# Neural-network predictions (not simulated directly)

* niobium digermanide/Ga2AsP(110) contact: ML-r2SCAN with HSE06 band edges (remark: this method failed a lab check) electron barrier 1.1 eV
* VNi2Ga/α-Ga2O3(11-20) contact: ML-r2SCAN with HSE06 band edges (remark: this method failed a lab check) electron barrier 0.5 eV
* ZrOs2/germanium(111) contact: ML-r2SCAN with HSE06 band edges (remark: this method failed a lab check) electron barrier 0.5 eV
* NbB on GaN(000-1): ML-r2SCAN with HSE06 band edges (remark: this method failed a lab check) electron barrier 0.2 eV
* titanium digermanide/gallium nitride (0001) contact: ML-r2SCAN with HSE06 band edges (remark: this method failed a lab check) electron barrier 0.6 eV
* ScCu on GaN(0001): ML-r2SCAN with HSE06 band edges (remark: this method failed a lab check) electron barrier 0.8 eV
* Nb3Ga/Ga2AsSb(001) contact: ML-r2SCAN with HSE06 band edges (remark: this method failed a lab check) electron barrier 0.1 eV
* WRh3/gallium phosphide (001) contact: ML-r2SCAN with HSE06 band edges (remark: this method failed a lab check) electron barrier 1.2 eV
* YGa6/H-terminated diamond(111) contact: ML-r2SCAN with HSE06 band edges (remark: this method failed a lab check) electron barrier 4.7 eV
* Nb3In/zinc sulfide (001) contact: ML-r2SCAN with HSE06 band edges (remark: this method failed a lab check) electron barrier 1.2 eV
* ZrCr2/SiGe(110) contact: ML-r2SCAN with HSE06 band edges (remark: this method failed a lab check) electron barrier 0.6 eV
* YIr/Ga2AsSb(110) contact: ML-r2SCAN with HSE06 band edges (remark: this method failed a lab check) electron barrier 0.0 eV
* Pt3Pb/germanium(111) contact: ML-r2SCAN with HSE06 band edges (remark: this method failed a lab check) electron barrier 0.7 eV
* trivanadium silicide/4H-SiC(0001) contact: ML-r2SCAN with HSE06 band edges (remark: this method failed a lab check) electron barrier 0.9 eV
* chromium monoboride/SiGe(001) contact: ML-r2SCAN with HSE06 band edges (remark: this method failed a lab check) electron barrier 0.7 eV
* Nb2AlC/β-Ga2O3(001) contact: ML-r2SCAN with HSE06 band edges (remark: this method failed a lab check) electron barrier 0.0 eV